Estimated by a model fitted to DFT

We ran estimated HSE06 on a pair made of Be at an interstitial site and vanadium at an interstitial site in wurtzite GaN [No. 186] and found that its E_bind for Be_i²⁺ + vanadium_i¹⁺ ⇌ (Be_i-vanadium_i)³⁺ (positive means attraction) is -0.47 eV. When Cd migration by the interstitial mechanism in La2O3 [P-3m1] (hexagonal, charge +2) is calculated with ML-estimated HSE06, the diffusion barrier is 0.59 eV. When the first-neighbour pair formed by one Li atom in an interstitial position and Re substituting for Sn in α-SnO [P4/nmm] is calculated with ML-HSE06 (remark: shallow levels aren't counted), the ε(+3/+2) referenced to the valence band edge is 0.08 eV. We ran ML-predicted HSE06 on Y at a Si site next to a V_Si vacancy in β-Si3N4 (remark: shallow levels aren't counted) and found that its thermodynamic charge transition level (-1/-2) from the valence band is 2.01 eV. We ran ML-predicted r2SCAN on interstitial Co atoms carrying total charge +2 in ZrO2 (monoclinic) and found that its long-range migration barrier is 3.14 eV. When the nearest-neighbour pair of one In atom in place of a host Al atom and the C_O substitutional defect in rhombohedral LaAlO3 is calculated with ML-estimated HSE06 (remark: shallow levels aren't counted), the +4/+2 ionization level above the VBM is 2.47 eV. When a complex of a K interstitial and an extra, interstitial K atom in alpha-quartz SiO2 is calculated with ML-HSE06, the binding energy with pair and constituents neutral is 3.9 eV. We ran surrogate HSE06 on yttrium replacing a strontium atom beside scandium in place of one titanium atom in tetragonal SrTiO3 [I4/mcm] and found that its binding energy for E_F pinned at the host's own trapped hole's level is -0.12 eV. When a Ta_Hf substitution beside B at a Hf site in polar orthorhombic HfO2 is calculated with ML-predicted HSE06 (remark: shallow levels aren't counted), the charge transition level (-2/-3) below the conduction band minimum is 0.71 eV. When the Al_Si-N_i pair in 4H-SiC is calculated with estimated HSE06, the binding energy (positive if they attract) (between neutral defects) is 1.83 eV. We ran estimated HSE06 on Al on Zn's site next to P on Ga's site in crystalline InGaZnO4, with Ga and Zn ordered in rows and found that its association energy for Al_Zn(+1) + P_Ga(+2) → Al_Zn–P_Ga(+3) is -0.55 eV. We ran ML-predicted HSE06 on an extra Li atom between lattice sites directly beside a single Cl atom replacing C in diamond and found that its binding energy (positive if they attract) (Fermi level at the conduction band's bottom) is 4.36 eV. When the Ga_Ca-Hf_Ca complex in fluorite CaF2 is calculated with surrogate HSE06 (remark: shallow levels aren't counted), the transition level above valence band (0/-1) is 8.17 eV. We ran ML-predicted HSE06 on one Zn atom in place of a host Al atom adjacent to a single O interstitial in wurtzite AlN [P63mc] (remark: shallow levels aren't counted) and found that its ε(+1/0) − E_V is 0.47 eV. We ran estimated HSE06 on Zr at a site normally held by Ga as a nearest neighbour of one Li atom in an interstitial position in β-Ga2O3 and found that its binding energy when E_F lies at mid-gap is -0.39 eV. We ran ML-predicted HSE06 on the S_O-Sn_Ti complex in anatase TiO2 [I41/amd] (remark: shallow levels aren't counted) and found that its transition level above valence band (+4/+2) is 2.01 eV.